Estimates, from a fitted model

# ML-estimated melting point [K]; ML-estimated Debye temperature [K]
In<sub>9</sub>Ru<sub>8</sub>Y<sub>26</sub>: 1313 250